According to ML-r2SCAN, tetragonal BeCN₂ (I4̄2d, No. 122) has an average linear thermal expansion coefficient at 300 K of 5 ppm/K.
According to ML-r2SCAN, Ru7La9 (I4/mmm) has an average linear thermal expansion coefficient at 300 K of 10 ppm/K.
At the ML-r²SCAN+rVV10, quasi-harmonic to first order level, hexagonal Ga₆BeSi₂B₃As₁₁ (P6̄, No. 174) shows an average linear CTE at 300 K (r2SCAN) of 5 ppm/K.
According to ML-r2SCAN, hexagonal PtYP (P6̄m2, No. 187) has an average linear thermal expansion coefficient at 300 K of 9 ppm/K.
At the ML-r2SCAN level, LiBe2InSe4 (I-42m) shows an average linear thermal expansion coefficient at 300 K of 9 ppm/K.
According to ML-r²SCAN+rVV10, quasi-harmonic to first order, Ra3La3Al7Pt10 (C2/m) has an average linear CTE at 300 K (r2SCAN) of 11 ppm/K.
According to ML-r2SCAN, rhombohedral TiMgLiSbO₆ (R3, No. 146) has an average linear thermal expansion coefficient at 300 K of 10 ppm/K.
According to ML-r²SCAN+rVV10, monoclinic Ni₆TiZr₅As₅P (P2₁/m, No. 11) has an average linear thermal expansion coefficient at 300 K of 10 ppm/K.
According to ML-r²SCAN, quasi-harmonic to first order, cubic Co₆Fe₂Be₄Zr₃Si₅ (Fm3̄m, No. 225) has an average linear CTE at 300 K (r2SCAN) of 8 ppm/K.
According to ML-r2SCAN, rhombohedral WZrC₂ (R3̄m, No. 166) has an average linear thermal expansion coefficient at 300 K of 6 ppm/K.
According to ML-r2SCAN, AuZn2Bi (Cm) has an average linear thermal expansion coefficient at 300 K of 20 ppm/K.
According to ML-r2SCAN, monoclinic Mo₈V₁₂Al₅C₁₅ (Pm, No. 6) has an average linear thermal expansion coefficient at 300 K of 6 ppm/K.
According to ML-r2SCAN, InTi₂N MAX phase has an average linear thermal expansion coefficient at 300 K of 9 ppm/K.
At the ML-r2SCAN level, monoclinic AlCoLa (C2/m, No. 12) shows an average linear thermal expansion coefficient at 300 K of 11 ppm/K.
At the ML-r²SCAN+rVV10 level, monoclinic BiAc₂LiO₆ (P2₁/c, No. 14) shows an average linear thermal expansion coefficient at 300 K of 12 ppm/K.
According to ML-r²SCAN, quasi-harmonic to first order, orthorhombic LaO₃ (Aea2, No. 41) has an average linear CTE at 300 K (r2SCAN) of 10 ppm/K.
At the ML-r²SCAN, quasi-harmonic to first order level, tetragonal Pd₄CoAl₃TiTa₃ (P4/mmm, No. 123) shows an average linear CTE at 300 K (r2SCAN) of 9 ppm/K.
At the ML-r²SCAN, quasi-harmonic to first order level, C6H5NO2S3 (P-1) shows an average linear CTE at 300 K (r2SCAN) of 24 ppm/K.
According to ML-r2SCAN, rhombohedral Al₅Si₂Ge₃P₅ (R3m, No. 160) has an average linear thermal expansion coefficient at 300 K of 4 ppm/K.
According to ML-r²SCAN+rVV10, quasi-harmonic to first order, monoclinic ordered Ga₁.₅Al₀.₅Se₃ (C2/m, No. 12) has an average linear CTE at 300 K (r2SCAN) of 11 ppm/K.
According to ML-r2SCAN, triclinic Hf₆IO₁₄ (P1, No. 1) has an average linear thermal expansion coefficient at 300 K of 6 ppm/K.
According to ML-r²SCAN, quasi-harmonic to first order, monoclinic BiFe₂Nb₂Sb (Pm, No. 6) has an average linear CTE at 300 K (r2SCAN) of 7 ppm/K.
According to ML-r2SCAN, monoclinic Bi₈Sr₈O₁₉ (P2₁/m, No. 11) has an average linear thermal expansion coefficient at 300 K of 9 ppm/K.
According to ML-r²SCAN, quasi-harmonic to first order, triclinic Nb₂Ti₁₀Si₄B₉ (P1̄, No. 2) has an average linear CTE at 300 K (r2SCAN) of 6 ppm/K.
According to ML-r²SCAN, quasi-harmonic to first order, monoclinic CuRh₂Ba₆ (C2/m, No. 12) has an average linear CTE at 300 K (r2SCAN) of 17 ppm/K.
At the ML-r²SCAN, quasi-harmonic to first order level, tetragonal Ta₃Ti (P4/mmm, No. 123) shows an average linear CTE at 300 K (r2SCAN) of 7 ppm/K.
At the ML-r²SCAN+rVV10, quasi-harmonic to first order level, trigonal Cr₁₂VTe₁₀Se (P3̄m1, No. 164) shows an average linear CTE at 300 K (r2SCAN) of 15 ppm/K.
According to ML-r²SCAN+rVV10, quasi-harmonic to first order, Gd5Te7 (P-1) has an average linear CTE at 300 K (r2SCAN) of 12 ppm/K.
According to ML-r²SCAN, quasi-harmonic to first order, hexagonal CoSc₂ (P6₃/mmc, No. 194) has an average linear CTE at 300 K (r2SCAN) of 11 ppm/K.
At the ML-r2SCAN level, RbMgBO3 (P-62m) shows an average linear thermal expansion coefficient at 300 K of 13 ppm/K.
According to ML-r²SCAN, quasi-harmonic to first order, RbK3(TeO3)2 (P-3) has an average linear CTE at 300 K (r2SCAN) of 25 ppm/K.
At the ML-r2SCAN level, tetragonal Ag₂Ga₄V₂Te₄Se₃ (P4₂/nnm, No. 134) shows an average linear thermal expansion coefficient at 300 K of 11 ppm/K.